Estimates from a network trained on simulations for real and hypothetical materials (not calculations):

## Y5GeSe5 in No. 12
ML-r2SCAN+rVV10 results
estimated energy gap: 0.0 eV

## NaSr2AlS4 in No. 121
ML-DFT (r2SCAN) results
estimated energy gap: 3.5 eV

## Ba8MgCu2 in No. 8
ML-DFT (r2SCAN) results
estimated energy gap: 0.0 eV

## RbPdC9Te2 in No. 44
ML-DFT (r2SCAN) results
estimated energy gap: 0.0 eV

## Mn2Mo2CaTe2 in Cmmm
ML-r2SCAN+rVV10 results
estimated energy gap: 0.0 eV

## Ge2Si in No. 63
ML-DFT (r2SCAN) results
estimated energy gap: 0.5 eV

## LiNiBe4 in F-43m
ML-DFT (r2SCAN) results
estimated energy gap: 0.0 eV

## Ho5As4O in No. 87
ML-r2SCAN+rVV10 results
remark: 4f levels left out
estimated energy gap: 0.0 eV